A fitted model's guesses for known or invented materials.

Crystal & Space group & Case & Method & Ionization energy [eV] \\
\hline
SnS2 & P-3m1 & (0001) surface, from the bulk band edges & ML-HSE06 & 7.29 \\
K2NaFeO3 & C2/m & (20-1) surface, from the bulk band edges & ML-HSE06 & 3.57 \\
monoclinic NbBi$_6$O$_8$Cl$_7$ & P2$_1$/m, No. 11 & (001) surface, from the bulk band edges & ML-r2SCAN & 7.63 \\
orthorhombic WKCsS$_4$ & Pmmm, No. 47 & (100) surface, from the bulk band edges & ML-r2SCAN+rVV10 & 5.36 \\
trigonal Mo$_2$LiCs$_3$O$_8$ & P-3m1, No. 164 & (11-20) surface, from the bulk band edges & ML-r2SCAN & 6.97 \\
hexagonal SiGeSe$_3$ & P6$_3$22, No. 182 & (10-14) surface, from the bulk band edges & ML-r2SCAN+rVV10 & 5.51 \\
monoclinic AlBa$_2$O$_4$ & P2$_1$/c, No. 14 & (001) surface, from the bulk band edges & ML-r2SCAN+U & 3.76 \\
monoclinic Ra$_2$HIO$_6$ & Cm, No. 8 & (10-1) surface, from the bulk band edges & ML-r2SCAN & 5.37 \\